Pb(001) on W-ended WC(0001) (tungsten carbide structure) | ML-r²SCAN+rVV10 (remark: this method failed a lab check) | work of separation: 2.26 J/m2
CuZn(110) on SrHfO3(001) (orthorhombic perovskite structure) | ML-r²SCAN+rVV10 (remark: this method failed a lab check) | work of separation: 1.12 J/m2
CuPd(110)/KMgF3(110) interface | ML-r²SCAN+rVV10 (remark: this method failed a lab check) | work of separation: 0.58 J/m2
Sn(100) on CaO(001) (rock salt structure) | ML-r²SCAN+rVV10 (remark: this method failed a lab check) | work of separation: 0.59 J/m2
Pd(111)/ZrC(110) interface | ML-r²SCAN+rVV10 (remark: this method failed a lab check) | work of separation: 4.42 J/m2
Ag(111)/quartz-structured SiO2(0001) interface | ML-r²SCAN+rVV10 (remark: this method failed a lab check) | work of separation: 0.31 J/m2
Be(0001)/C-terminated Ti3AlC(001) interface | ML-r²SCAN+rVV10 (remark: this method failed a lab check) | work of separation: 3.07 J/m2
Os(0001)/Y-terminated YB2(0001) interface | ML-r²SCAN+rVV10 (remark: this method failed a lab check) | work of separation: 4.09 J/m2
Rh(111)/corundum-structured Al2O3(0001) interface | ML-r²SCAN+rVV10 (remark: this method failed a lab check) | work of separation: 1.30 J/m2
In(101)/Al2SiO5(101) interface | ML-r²SCAN+rVV10 (remark: this method failed a lab check) | work of separation: 0.45 J/m2
Na(110)/MgTiO3(0001) interface | ML-r²SCAN+rVV10 (remark: this method failed a lab check) | work of separation: 1.05 J/m2
Pd(111)/CaWO4(001) interface | ML-r²SCAN+rVV10 (remark: this method failed a lab check) | work of separation: 0.71 J/m2
Li(110)/Ta-terminated tungsten carbide-structured TaN(10−12) interface | ML-r²SCAN+rVV10 (remark: this method failed a lab check) | work of separation: 2.33 J/m2
In(101)/V-terminated V3Si(111) interface | ML-r²SCAN+rVV10 (remark: this method failed a lab check) | work of separation: 2.57 J/m2
Re(0001)/quartz-structured SiO2(0001) interface | ML-r²SCAN+rVV10 (remark: this method failed a lab check) | work of separation: 0.33 J/m2
Al3Sc(111)/Mo2N(100) interface | ML-r²SCAN+rVV10 (remark: this method failed a lab check) | work of separation: 2.99 J/m2
TiN(001)/MoO2(100) interface | ML-r²SCAN+rVV10 (remark: this method failed a lab check) | work of separation: 1.55 J/m2
Ir(001)/Al-terminated Ti2AlC(0001) interface | ML-r²SCAN+rVV10 (remark: this method failed a lab check) | work of separation: 5.48 J/m2
Au(001)/LaPO4(001) interface | ML-r²SCAN+rVV10 (remark: this method failed a lab check) | work of separation: 0.61 J/m2
Ir(111)/Ta2C(01−12) interface | ML-r²SCAN+rVV10 (remark: this method failed a lab check) | work of separation: 4.75 J/m2
Sn(100)/MgWO4(010) interface | ML-r²SCAN+rVV10 (remark: this method failed a lab check) | work of separation: 0.38 J/m2
Y(0001) on YTaO4(010) (M′-fergusonite structure) | ML-r²SCAN+rVV10 (remark: this method failed a lab check) | work of separation: 1.70 J/m2
Al3Sc(111)/MoSi2(001) interface | ML-r²SCAN+rVV10 (remark: this method failed a lab check) | work of separation: 2.72 J/m2
Pb(111)/rutile-structured TiO2(100) interface | ML-r²SCAN+rVV10 (remark: this method failed a lab check) | work of separation: 0.42 J/m2
Pb(111)/RuO2(100) interface | ML-r²SCAN+rVV10 (remark: this method failed a lab check) | work of separation: 1.23 J/m2
NiAl(110)/ZnO(10−10) interface | ML-r²SCAN+rVV10 (remark: this method failed a lab check) | work of separation: 1.67 J/m2
Cu(111)/LaInO3(100) interface | ML-r²SCAN+rVV10 (remark: this method failed a lab check) | work of separation: 1.37 J/m2
Na(110)/Zr-terminated SrZrO3(101) interface | ML-r²SCAN+rVV10 (remark: this method failed a lab check) | work of separation: 0.74 J/m2
Au(111)/NiSi2(110) interface | ML-r²SCAN+rVV10 (remark: this method failed a lab check) | work of separation: 2.27 J/m2
Mo(110)/Ru-terminated RuSi(111) interface | ML-r²SCAN+rVV10 (remark: this method failed a lab check) | work of separation: 4.34 J/m2
Al(001)/LaPO4(010) interface | ML-r²SCAN+rVV10 (remark: this method failed a lab check) | work of separation: 0.48 J/m2
CuZn(110) on Nb2O5(110) (B-type pentoxide structure) | ML-r²SCAN+rVV10 (remark: this method failed a lab check) | work of separation: 0.83 J/m2